Estimates for ideal, clean interfaces

{"formula": "TaN(10-10) [P-6m2] on a V(100) substrate", "xc": "surrogate r2SCAN+rVV10", "interfacial work of separation [J/m2]": 4.72}
{"formula": "ZrRh3(110) on a Ti2InN(0001) substrate", "xc": "surrogate r2SCAN+rVV10", "interfacial work of separation [J/m2]": 5.49}
{"formula": "YGa2(0001) on a MoB2(10-11) substrate", "xc": "surrogate r2SCAN+rVV10", "interfacial work of separation [J/m2]": 3.55}
{"formula": "Ga(010) on TiSi(210) (FeB structure)", "xc": "surrogate r2SCAN+rVV10", "remark": "this method has passed no lab check, and failed one on pairs that react", "interfacial work of separation [J/m2]": 2.01}
{"formula": "PbS(110) on a SiC(110) [F-43m] substrate", "xc": "surrogate r2SCAN+rVV10", "interfacial work of separation [J/m2]": 1.84}
{"formula": "Fe(100) on a La2BiO2(101) substrate", "xc": "surrogate r2SCAN+rVV10", "interfacial work of separation [J/m2]": 1.61}
{"formula": "Ti2N(210) on a CsAu(110) substrate", "xc": "surrogate r2SCAN+rVV10", "remark": "this method failed a lab check: work of separation", "interfacial work of separation [J/m2]": 1.43}
{"formula": "Ag(001) deposited on LaAlO3(10−10) (rhombohedral perovskite type)", "xc": "surrogate r2SCAN+rVV10", "remark": "this method failed a lab check: a work of adhesion's change between two substrates", "interfacial work of separation [J/m2]": 0.75}
{"formula": "HfRu(100) on a Zr3GeO8(001) substrate", "xc": "surrogate r2SCAN+rVV10", "remark": "this method failed a lab check: work of separation", "interfacial work of separation [J/m2]": 4.06}
{"formula": "Na(110) on a Nb3Se4(10-10) substrate", "xc": "surrogate r2SCAN+rVV10", "interfacial work of separation [J/m2]": 1.17}
{"formula": "F-43m ZnS(111)B on C2/c BiO2(111)", "xc": "surrogate r2SCAN+rVV10", "interfacial work of separation [J/m2]": 0.97}
{"formula": "C2/c Cu6Sn5(110) on P6/mmm YCu5(10-10)", "xc": "surrogate r2SCAN+rVV10", "interfacial work of separation [J/m2]": 2.71}
{"formula": "Pt2Si(112) on a Cr5B3(101) substrate", "xc": "surrogate r2SCAN+rVV10", "interfacial work of separation [J/m2]": 4.01}
{"formula": "YCu5(0001) on a CaCO3(0001) substrate", "xc": "surrogate r2SCAN+rVV10", "remark": "this method failed a lab check: work of separation", "interfacial work of separation [J/m2]": 0.95}
{"formula": "WN(0001) on a FeCo(110) substrate", "xc": "surrogate r2SCAN+rVV10", "interfacial work of separation [J/m2]": 5.86}
{"formula": "ZrSi2(010) on a V3Sn(100) substrate", "xc": "surrogate r2SCAN+rVV10", "interfacial work of separation [J/m2]": 4.01}